{"compound": "In1 N2 Nb4 Sn1", "space_group": "No. 187", "method": "ML-DFT-r2SCAN", "bulk modulus K [GPa]": 173}
{"compound": "Ga1 La1 Zn3", "space_group": "No. 131", "method": "ML-DFT-PBEsol", "bulk modulus K [GPa]": 80}
{"compound": "La32 N31 Te1", "space_group": "No. 221", "method": "ML-DFT-r2SCAN", "bulk modulus K [GPa]": 121}
{"compound": "Au2 P3", "space_group": "No. 12", "method": "ML-DFT-r2SCAN", "bulk modulus K [GPa]": 91}
{"compound": "HgTa2PS2", "space_group": "P-6m2", "method": "ML-DFT-r2SCAN", "bulk modulus K [GPa]": 62}
{"compound": "CaCd2GaTe3Se", "space_group": "C2/c", "method": "ML-r2SCAN+rVV10", "bulk modulus K [GPa]": 38.0}
{"compound": "Cd1 Cu1 Ge1 O4", "space_group": "No. 91", "method": "ML-DFT-r2SCAN", "bulk modulus K [GPa]": 163}
{"compound": "Ag1 Ga4 Ge1 P3", "space_group": "No. 229", "method": "ML-r2SCAN+D4", "bulk modulus K [GPa]": 79}
{"compound": "K6Na14MgTl18", "space_group": "Pm-3", "method": "ML-DFT-r2SCAN", "bulk modulus K [GPa]": 18.8}
{"compound": "Sr4As2O", "space_group": "I4/mmm", "method": "ML-r2SCAN+rVV10", "bulk modulus K [GPa]": 53}
{"compound": "W2Re2Al3", "space_group": "I4/mmm", "method": "ML-DFT-r2SCAN", "bulk modulus K [GPa]": 230}
{"compound": "B7 Ru21 Si1 Ti3 W4", "space_group": "No. 164", "method": "ML-DFT-r2SCAN", "bulk modulus K [GPa]": 311}
{"compound": "ZrTi24Si10", "space_group": "P3m1", "method": "ML-DFT-r2SCAN", "bulk modulus K [GPa]": 137}
{"compound": "Bi4 Si1 Te7", "space_group": "No. 164", "method": "ML-r2SCAN+rVV10", "bulk modulus K [GPa]": 32.4}
{"compound": "C5 Ir6 Mo2 Rh9 Ta3", "space_group": "No. 160", "method": "ML-DFT-r2SCAN", "bulk modulus K [GPa]": 321}
{"compound": "RaLa2PO6", "space_group": "Cmc21", "method": "ML-r2SCAN+U", "bulk modulus K [GPa]": 78}